Estimated by a model fitted to DFT

We ran ML-predicted r2SCAN+rVV10 on the Zr(0001)–CaZrO3(001) (orthorhombic perovskite structure) interface (remark: this method failed a lab check: a work of adhesion's change between two substrates) and found that its work of separation is 2.19 J/m².
We ran ML-predicted r2SCAN+rVV10 on Pm-3m HoTl(111) on a Pm-3m ScPt(110) substrate and found that its work of separation is 2.24 J/m².
We ran ML-predicted r2SCAN+rVV10 on I4/m Ti4O5(101) on a Cmcm ZrTe5(010) substrate and found that its work of separation is 1.59 J/m².
When P6_3/mmc Ru2B3(10-12) on a R32 Ni3S2(10-11) substrate is calculated with ML-predicted r2SCAN+rVV10, the work of separation is 2.6 J/m².
We ran ML-predicted r2SCAN+rVV10 on Pm-3m LuMg(110) on I4/m Nb5Te4(110) and found that its work of separation is 1.61 J/m².
When I-4 Zr3Te(100) on a Pm-3m NdCd(110) substrate is calculated with ML-predicted r2SCAN+rVV10, the work of separation is 2.27 J/m².
We ran ML-predicted r2SCAN+rVV10 on Pm-3m TiRu(111) on P63/mmc Er(10-11) and found that its work of separation is 4.03 J/m².
We ran ML-predicted r2SCAN+rVV10 on R-3c Ti2O3(01-12) on P63/mmc Ti2AlC(0001) and found that its work of separation is 2.95 J/m².
We ran ML-predicted r2SCAN+rVV10 on P6/mmm TiB2(10-12) on P2/c InTaO4(11-1) (remark: this method failed a lab check: work of separation) and found that its work of separation is 2.24 J/m².
We ran ML-predicted r2SCAN+rVV10 on P-3m1 Ti2O(10-10) on Fm-3m KCl(100) (remark: this method failed a lab check: work of separation) and found that its work of separation is 0.52 J/m².
We ran ML-predicted r2SCAN+rVV10 on R-3c LaAlO3(10-14) on a Pm-3m Sr3BiN(110) substrate and found that its work of separation is 1.03 J/m².
When Cmc21 BaZnF4(110) on Pmc21 ScAlN2(100) [wurtzite (11-20)] is calculated with ML-predicted r2SCAN+rVV10, the work of separation is 1.87 J/m².